Calculated results with some random noise added

rutile GeO2, Ga at a Ge site paired with a Si atom occupying a Ge site | approximate HSE06 | neutral-state association energy: 0.02 eV
monoclinic HfO2 (P21/c), substitutional Ca on the Hf site immediately neighbouring Ta at a site normally held by Hf | approximate HSE06 | -2/-3 thermodynamic level (from VBM): 5.11 eV
Hf0.5Zr0.5O2 in hafnia's polar orthorhombic form, with Hf and Zr in alternate (001) planes, substitutional Al on the Hf sublattice next to W substituting for Hf | approximate HSE06 | transition level for +1/0 relative to the VBM: 3.25 eV
α-Al2O3, Zr on Al's site next to Zr on Al's site | approximate HSE06 | association energy for Zr_Al(0) + Zr_Al(+1) → Zr_Al–Zr_Al(+1): 0.73 eV
4H-SiC (P63mc), vacancy of Si next to interstitial H | approximate HSE06 (remark: v_Si–H_i can rearrange into a lower defect) | 0/-1 level relative to the VBM: 1.37 eV
wurtzite GaN, complex of fluorine on the nitrogen site and a scandium atom occupying a gallium site | approximate HSE06 | complex binding energy, F_N(0) + Sc_Ga(0) → F_N–Sc_Ga(0): 0.45 eV
diamond cubic Si (Fd-3m), Ge at a Si site paired with a N_i interstitial | approximate HSE06 | +1/0 level relative to the VBM: 0.65 eV
beta-Ga2O3, single N atom replacing O paired with one N atom in place of a host O atom at nearest-neighbour distance | approximate HSE06 | energy lowering upon pairing, N_O(-1) + N_O(-1) → N_O–N_O(-2): -0.65 eV
bixbyite In2O3 (Ia-3), Mg at a site normally held by In immediately neighbouring a single Ge atom replacing In | approximate HSE06 | pair binding energy for a Fermi level at mid-gap: 0.41 eV
zircon (ZrSiO4), La on Zr's site next to P on Si's site | approximate HSE06 | ε(+1/0) referenced to the valence band edge: 0.52 eV
monoclinic ZrO2, interstitial F as a nearest neighbour of substitutional La on the Zr site | approximate HSE06 (remark: the host may rearrange around La_Zr–F_i(0); the host may rearrange around F_i(0); F_i can rearrange into a lower defect) | complex binding energy for total charge 0: 2.4 eV
α-quartz SiO2, S_O substitutional defect directly beside one Mg atom in place of a host Si atom | approximate HSE06 | energy of the 0/-1 transition above the valence band top: 3.87 eV